| Compound | Space group | Case | Method | Remark | Result |
|---|---|---|---|---|---|
| LiAl2PS2(021) | Cmc21, orthorhombic | - | ML-r²SCAN+D4 | - | ionization energy 5.96 eV |
| AgPtF5(010) | C2/c, monoclinic | from the bulk band edges | ML-r2SCAN | - | ionization energy 7.31 eV |
| Bi2TeSe2 | R-3m, rhombohedral | temperature: 300 K | ML-r²SCAN+rVV10 | - | isotopically pure lattice thermal conductivity 1.68 W/(m K) |
| Ag(001) on Li2O(110) (antifluorite structure) | - | - | ML-r²SCAN+rVV10 with HSE06 band edges | - | electron barrier 3.79 eV |
| Na3HoGe2O7 | P63/m | - | ML-r2SCAN | - | mean electron effective mass 0.46 m_e |
| Fm-3m NaCl(100) on P63/mcm Ti5Si3(10-10), fit 2 | - | - | ML-r²SCAN+rVV10 | this method failed a lab check | work of separation 0.89 J/m² |
| LaAlxSc1−xO3 (x = 0.25)/BaxSr1−xHfO3 (x = 0.5) heterojunction, (001) orientation, at the in-plane lattice constant of SrTiO3 | - | - | an ML model of a dielectric-dependent hybrid with spin–orbit coupling | this method failed a lab check | hole barrier from the first layer into the second 0.50 eV |
| Cs2K4Ra8Cd4O15 | C2/m, monoclinic | - | ML-r²SCAN+D4 | - | bulk modulus 49.4 GPa |